Surrogate-model predictions

With ML-predicted HSE06 hybrid DFT, we obtain for the Ru_{C}-Ga_{Si} associate in 4H-silicon carbide a binding energy (positive if they attract) (Fermi level at the conduction band's bottom) of 0.04 eV. With ML-HSE06 hybrid DFT, we obtain for the C_{i}-Sn_{Hf} associate in monoclinic hafnium dioxide (No. 14) (remark: shallow levels aren't counted) a transition level above valence band (-2/-4) of 4.9 eV.